Approximate values: calculated results with some random noise added.

Density functional theory with approximate PBE0 puts the E<sub>bind</sub> (F<sub>O</sub><sup>-</sup> + Sc<sub>Hf</sub><sup>-</sup> ⇌ (F<sub>O</sub>–Sc<sub>Hf</sub>)<sup>2-</sup>, positive = bound) for a nearest-neighbor F<sub>O</sub>–Sc<sub>Hf</sub> pair in o-HfO<sub>2</sub> (Pca2<sub>1</sub>, no. 29) at about 0.02 eV.
Evaluating the E<sub>bind</sub> (Ba<sub>Hf</sub><sup>+</sup> + F<sub>O</sub><sup>+</sup> ⇌ (Ba<sub>Hf</sub>–F<sub>O</sub>)<sup>2+</sup>, positive = bound) for a nearest-neighbor Ba<sub>Hf</sub>–F<sub>O</sub> pair in m-HfO<sub>2</sub> (remark: the host may rearrange around Ba_Hf–F_O(+2); a lower state of Ba_Hf–F_O(+2) may be missing; the host may rearrange around Ba_Hf(+1); a lower state of Ba_Hf(+1) may be missing) with approximate HSE06 gives 0.47 eV.
The approximate r²SCAN functional places the E<sub>bind</sub> (La<sub>Zr</sub><sup>-</sup> + V<sub>O</sub><sup>0</sup> ⇌ (La<sub>Zr</sub>–V<sub>O</sub>)<sup>-</sup>, positive = bound) for La on Zr's site next to a vacancy of O in HfZrO4 (Pc, an ordered alloy) at 0.1 eV.
The approximate HSE06 result for the E<sub>bind</sub> (Fermi energy at the conduction band edge, positive = bound) of a nearest-neighbor N<sub>S</sub>–Ta<sub>Mo</sub> pair in 2H-MoS<sub>2</sub> (P6<sub>3</sub>/mmc, no. 194) is -0.60 eV.
